Values estimated by a neural network for known or invented materials (not first-principles results)

[ML-HSE06 + spin-orbit coupling] junction between InAlAs (In fraction 0.4375) and InP grown on GaAs(001) (remark: this method failed a lab check): VBM of In0.4375Al0.5625As relative to InP = 0.15 eV
[ML-r2SCAN+rVV10] amorphous Si43Al35La22 oxynitride with 14% N (remark: a learned potential made the glass): Young's modulus E = 101 GPa
[ML-r²SCAN] TaNb/a-HfO2 stack (remark: a learned potential made the glass; this method failed a lab check): eWF = 3.74 eV
[ML-r²SCAN] Ba15Si6Tc4O35 (Immm, #71): formation energy per atom = -2.93 eV per atom